Machine-learning estimates, not calculations

Q: What does ML-r²SCAN+rVV10 give for TlF(100) deposited on HfSe$_{3}$(001)?
A: The W$_{sep}$ is 0.28 J/m².